Surrogate-model predictions

## Fd-3m ZrW2(100) on Pnma Sr2Sn(001)
estimated r2SCAN+rVV10 results
remark: this method failed a lab check: work of separation
work of separation: 2.05 J/m²

## hexagonal Hf(0001)/marcasite-type NiSb2(110) interface
estimated r2SCAN+rVV10 results
work of separation: 3.44 J/m²

## cubic LaMg(100)/tetragonal Cu2WS4(001) interface
estimated r2SCAN+rVV10 results
remark: this method failed a lab check: work of separation
work of separation: 2.02 J/m²

## cubic ZrB12(111)/hexagonal TaB2(0001) interface
estimated r2SCAN+rVV10 results
work of separation: 7.3 J/m²

## Ce(001) in contact with MoB(110) (α-MoB type)
estimated r2SCAN+rVV10 results
remark: this method has passed no lab check, and failed one on pairs that react
work of separation: 3.29 J/m²

## orthorhombic Ni3B(010)/L12 Ni3Si(111) interface
estimated r2SCAN+rVV10 results
work of separation: 4.88 J/m²

## Pnma Pt3Ge2(101) on Pnma HfSi(001)
estimated r2SCAN+rVV10 results
work of separation: 3.11 J/m²

## Pm-3m YZn(100) on F-43m GaAs(100)
estimated r2SCAN+rVV10 results
remark: this method failed a lab check: work of separation
work of separation: 3.12 J/m²

## C2/m TiO(201) on Pm-3m TmTl(100)
estimated r2SCAN+rVV10 results
work of separation: 2.89 J/m²

## fcc Cu(100)/HfO2(001) [Pbca] interface
estimated r2SCAN+rVV10 results
remark: this method failed a lab check: work of separation
work of separation: 1.31 J/m²

## orthorhombic ScSi(111)/cubic YH2(111) interface
estimated r2SCAN+rVV10 results
work of separation: 1.7 J/m²

## tetragonal TaP(001)/tetragonal Mo5Ge3(100) interface
estimated r2SCAN+rVV10 results
work of separation: 3.56 J/m²

## tetragonal MgSiAs2(110)/tetragonal CaO2(001) interface
estimated r2SCAN+rVV10 results
work of separation: 2.24 J/m²

## tetragonal Nb3B2(110)/cubic TmMg(110) interface
estimated r2SCAN+rVV10 results
work of separation: 3.58 J/m²

## P63/mmc Ti2GaN(0001) on Cmcm SrSn(111)
estimated r2SCAN+rVV10 results
work of separation: 2.44 J/m²

## hexagonal ZrNi3(0001)/rhombohedral LaAlO3(0001) interface
estimated r2SCAN+rVV10 results
remark: this method failed a lab check: work of separation
work of separation: 1.65 J/m²